Estimates, from a fitted model

# ML-estimated bulk modulus B [GPa]; ML-estimated highest phonon frequency [cm⁻¹]; ML-estimated thermal conductivity λ [W m⁻¹ K⁻¹]; ML-estimated volume per atom [Å³]; ML-estimated melting point [K]
Sm<sub>2</sub>Pd<sub>2</sub>O<sub>7</sub> (Fd-3m): 190 640 5.0 12.25 1858
Ti3.2Mn0.8CrBi2: 90 327 2.4 18.82 1371
CaN: 65 1076 5.4 17.34 1451
Co(IO<sub>3</sub>)<sub>3</sub>: 35 855 1.6 14.57 739
Si<sub>2</sub>Br: 26 528 9 24.8 933
Rb<sub>3</sub>Cd<sub>2</sub>Cl<sub>7</sub>: 23 256 0.9 29.2 779
GaIr<sub>7</sub>O<sub>12</sub>: 270 714 14 10.79 1694
ZrONi<sub>2</sub>: 190 444 13 12.04 1692